Surrogate-model predictions for materials that may not exist (not simulated directly).

Rh$_{9}$Ir$_{3}$ZnAl$_{4}$Ca$_{2}$ in P$\bar{4}$m2 by ML-DFT (r2SCAN) → volume-specific absorption cross-section σ$_{abs}$/V of a small sphere in H₂O (400–700 nm) 14.3 μm²/μm³
Mo$_{6}$VIn in Cmmm by ML-DFT (r2SCAN) → volume-specific absorption cross-section σ$_{abs}$/V of a small sphere in H₂O (400–700 nm) 8.76 μm²/μm³
In$_{13}$ZnMg$_{7}$Sm in F$\bar{4}$3m by ML-DFT (r2SCAN) → volume-specific absorption cross-section σ$_{abs}$/V of a small sphere in H₂O (400–700 nm) 7.72 μm²/μm³
Al$_{7}$Cu$_{5}$Sc in Imm2 by ML-DFT (r2SCAN) → volume-specific absorption cross-section σ$_{abs}$/V of a small sphere in H₂O (400–700 nm) 9.8 μm²/μm³
Ga$_{2}$Tb$_{2}$Ge in C2/m by ML-DFT (r2SCAN) → volume-specific absorption cross-section σ$_{abs}$/V of a small sphere in H₂O (400–700 nm) 13.6 μm²/μm³
Au$_{3}$PdLa$_{4}$ in Pmm2 by ML-DFT (r2SCAN) → volume-specific absorption cross-section σ$_{abs}$/V of a small sphere in H₂O (400–700 nm) 27.5 μm²/μm³
Sn$_{21}$AgAl$_{31}$Sc$_{2}$ in P222$_{1}$ by ML-DFT (r2SCAN) → volume-specific absorption cross-section σ$_{abs}$/V of a small sphere in H₂O (400–700 nm) 8.28 μm²/μm³
Ti$_{4}$CuTa$_{3}$ in I4/mmm by ML-DFT (r2SCAN) → volume-specific absorption cross-section σ$_{abs}$/V of a small sphere in H₂O (400–700 nm) 15.7 μm²/μm³
Ir$_{2}$CuSc in Cm by ML-DFT (r2SCAN) → volume-specific absorption cross-section σ$_{abs}$/V of a small sphere in H₂O (400–700 nm) 10.9 μm²/μm³
ScNiIr2B in P4/mmm by ML-DFT (r2SCAN) → volume-specific absorption cross-section σ$_{abs}$/V of a small sphere in H₂O (400–700 nm) 10.9 μm²/μm³
Y$_{2}$MnCuSi$_{4}$Ru$_{2}$ in P31m by ML-DFT (r2SCAN) → volume-specific absorption cross-section σ$_{abs}$/V of a small sphere in H₂O (400–700 nm) 14.6 μm²/μm³
Sr$_{2}$Pd$_{4}$Te$_{3}$Sn in P$\bar{4}$m2 by ML-DFT (r2SCAN) → volume-specific absorption cross-section σ$_{abs}$/V of a small sphere in H₂O (400–700 nm) 26.4 μm²/μm³